Estimates, from a fitted model

Each compound, then its ML-estimated phonon thermal conductivity [W m⁻¹ K⁻¹]
SnVPr, 4.94
TeAs$_2$Ir [Im-3], 7.7
Ga5PdPb3, 1.21